Estimates from a network trained on simulations for materials that may not exist (not calculations).

Crystal & Symmetry & Case & Theory & Remark & Result \\
\hline
Fe3CrSi4 & #146 & - & ML-DFT-r2SCAN & - & bulk elastic modulus 194 GPa \\
HfSe2 monolayer contacted by Ti(10-11) & - & - & ML-r2SCAN+rVV10 & - & unrelaxed work of adhesion 2.4 J/m² \\
NiSiUO6(10-10) slab & #149 & - & ML-r2SCAN+U & - & VBM depth below vacuum 7.2 eV \\
HfTi3O8 & #3 & - & ML-DFT-HSE06 & - & optical dielectric constant 5.4 \\
SrAlIO6 & P-31c & Cl on O's site & ML-r2SCAN with HSE06 band edges & further charges may be stable & ε(+/0) − E_v 3.2 eV \\
C16H16N4O4 & P-1 & - & ML-r2SCAN+rVV10 & - & m_e* 4 m₀ \\
amorphous Hf0.81Mg0.13La0.06O1.679N0.107 & - & - & ML-DFT-r2SCAN & a learned potential made the glass & zero-frequency dielectric constant 20 \\
phosphorene monolayer contacted by Ti3C2Cl2 & - & - & ML-r2SCAN+rVV10 with HSE06 band edges & this method failed a lab check & Φ_Bn 0.7 eV \\